# A fitted model's guesses for known or invented materials (not simulated directly)

[ML-r2SCAN meta-GGA] cubic AgGa₃Mg₆ in Fd3̄m, (111) slab: work function = 3.74 eV
[ML-r2SCAN meta-GGA] tetragonal ordered RhIn₀.₇₅Ga₀.₂₅ in P4/mmm, (104) slab: work function = 4.72 eV
[ML-r²SCAN+rVV10] cubic CrIr in Pm3̄m, (211) slab: work function = 4.61 eV
[ML-r2SCAN meta-GGA] tetragonal MoZn₆Zr in P4/mmm, (112) slab: work function = 4.24 eV